Rough figures, taken from calculations and perturbed at random

4H-CSi (P6<sub>3</sub>mc), defect pair of Si-site vanadium and Si-site Ga by approximate HSE06 => (0/1−) charge transition level above the VBM 1.42 eV
2H-MoS<sub>2</sub>, nearest-neighbor Ta<sub>Mo</sub>–P<sub>S</sub> pair by approximate HSE06 => (1−/2−) charge transition level below the CBM 1.24 eV
zinc-blende SiGe (F-43m), B on Ge's site next to B on Ge's site, an ordered alloy by approximate HSE06 => pair binding energy for B<sub>Ge</sub>′ + B<sub>Ge</sub>′ -> (B<sub>Ge</sub>-B<sub>Ge</sub>)′′ (positive if bound) -0.51 eV
fluorite CaF<sub>2</sub>, nearest-neighbor Y<sub>Ca</sub>–Y<sub>Ca</sub> pair by approximate HSE06 (remark: the host may rearrange around Y_Ca–Y_Ca(0); the host may rearrange around Y_Ca–Y_Ca(-1)) => (0/1−) charge transition level above the VBM 8.46 eV
cubic AsB, nearest-neighbor C<sub>As</sub>–As<sub>B</sub> pair by approximate HSE06 (remark: As_B–C_As(0) can rearrange into a lower defect; As_B–C_As can rearrange into a lower defect) => (0/1−) charge transition level above the VBM 2.04 eV
HfO<sub>4</sub>Zr (Pc), nearest-neighbor Mg<sub>Hf</sub>–Mg<sub>Hf</sub> pair, chemically ordered alloy by approximate HSE06 (remark: Mg_Hf–Mg_Hf(-4) can rearrange into a lower defect; Mg_Hf–Mg_Hf(-4) may not be converged) => pair binding energy for n-type limit, E<sub>F</sub> = E<sub>c</sub> (positive if bound) -0.51 eV
GaInO<sub>4</sub>Zn (P2/m), nearest-neighbor N<sub>O</sub>–F<sub>O</sub> pair, chemically ordered alloy by approximate HSE06 (remark: F_O–N_O(+4) may not be converged; N_O(+5) may not be converged) => pair binding energy for p-type limit, E<sub>F</sub> = E<sub>v</sub> (positive if bound) -2.82 eV
zinc-blende GaAs (F-43m), B on Ga's site next to Cu on Ga's site by approximate HSE06 => pair binding energy for neutral defects (positive if bound) -0.16 eV
β-Ga<sub>2</sub>O<sub>3</sub>, nearest-neighbor V<sub>O</sub>–S<sub>O</sub> pair by approximate HSE06 => pair binding energy for S<sub>O</sub><sup>••</sup> + V<sub>O</sub><sup>••</sup> -> (S<sub>O</sub>-V<sub>O</sub>)<sup>••••</sup> (positive if bound) -0.3 eV
C (Fd-3m), Mg on C's site next to Si on C's site by approximate HSE06 => (1−/2−) charge transition level above the VBM 4.96 eV
diamond cubic Si (Fd-3m), Ge on Si's site next to In on Si's site by approximate HSE06 => pair binding energy for n-type limit, E<sub>F</sub> = E<sub>c</sub> (positive if bound) -0.11 eV
monoclinic O<sub>2</sub>Zr (P2<sub>1</sub>/c), nearest-neighbor F<sub>i</sub>–N<sub>O</sub> pair by approximate HSE06 (remark: N_O–F_i(0) can rearrange into a lower defect; N_O–F_i can rearrange into a lower defect) => (0/2−) charge transition level above the VBM 2.41 eV
BN (F-43m), C migration by the vacancy mechanism, zinc-blende, on N's site, paired with a vacancy of N, charge 0 by approximate HSE06 => migration energy (E<sub>m</sub>) for three-dimensional transport 7 eV
monoclinic HfO<sub>2</sub>, nearest-neighbor V<sub>Hf</sub>–Ti<sub>Hf</sub> pair by approximate HSE06 (remark: the host may rearrange around Ti_Hf–v_Hf(0); Ti_Hf–v_Hf can rearrange into a lower defect; the host may rearrange around v_Hf(0)) => pair binding energy for neutral defects (positive if bound) 0.92 eV
bixbyite In2O3 (Ia-3), F on O's site next to Mg on In's site by approximate HSE06 => pair binding energy for F<sub>O</sub><sup>•</sup> + Mg<sub>In</sub><sup>×</sup> -> (F<sub>O</sub>-Mg<sub>In</sub>)<sup>•</sup> (positive if bound) 0.34 eV
GaN, migration of the Ti interstitial, q = +3, unpaired electrons: 1 by approximate r2SCAN => migration barrier within the (0 0 1) plane 1.87 eV
2H-S<sub>2</sub>W (P6<sub>3</sub>/mmc), nearest-neighbor V<sub>W</sub>–Mo<sub>W</sub> pair by approximate HSE06 => pair binding energy for Mo<sub>W</sub><sup>×</sup> + V<sub>W</sub><sup>×</sup> -> (Mo<sub>W</sub>-V<sub>W</sub>)<sup>×</sup> (positive if bound) 0.35 eV
HfO<sub>4</sub>Si (I4<sub>1</sub>/amd), nearest-neighbor Ti<sub>Hf</sub>–B<sub>Si</sub> pair by approximate HSE06 (remark: the host may rearrange around B_Si–Ti_Hf(+2)) => pair binding energy for p-type limit, E<sub>F</sub> = E<sub>v</sub> (positive if bound) 0.75 eV
corundum (Al<sub>2</sub>O<sub>3</sub>), nearest-neighbor Si<sub>Al</sub>–C<sub>O</sub> pair by approximate HSE06 (remark: the host may rearrange around C_O–Si_Al(+7); C_O–Si_Al(+7) may not be converged; C_O(+6) may not be converged) => pair binding energy for C<sub>O</sub><sup>••••••</sup> + Si<sub>Al</sub><sup>•</sup> -> (C<sub>O</sub>-Si<sub>Al</sub>)<sup>•••••••</sup> (positive if bound) -2.04 eV
AlAs, vacancy-mediated Ga diffusion on the Al sublattice, q = -3 by approximate HSE06 => migration energy (E<sub>m</sub>) for three-dimensional transport 2.43 eV
alpha-BeO, nearest-neighbor V<sub>Be</sub>–F<sub>O</sub> pair by approximate HSE06 => pair binding energy for F<sub>O</sub>′ + V<sub>Be</sub>′′ -> (F<sub>O</sub>-V<sub>Be</sub>)′′′ (positive if bound) -0.04 eV
Ge, migration of the Mo interstitial, q = +1, unpaired electrons: 1 by approximate HSE06 (remark: The search reached its limit of time before it had tried every likely hop, so a lower path is likelier than usual; The program warned of excitonic_instability at the lowest form or on the highest hop, so an electronic state may not be the lowest; If the spin changes on the way, to 3 unpaired electrons, the barrier in r2SCAN could be as low as 0.68 eV; If the spin changes on the way, to 5 unpaired electrons, the barrier in r2SCAN in the smaller cell could be as low as 0.83 eV) => migration energy (E<sub>m</sub>) for three-dimensional transport 1.14 eV